## R-3c AlF3(10-14) on Cmc21 BaZnF4(010)
ML-r²SCAN+rVV10 with HSE06 band edges results
ΔEv (AlF₃ relative to BaZnF₄): -1.3 eV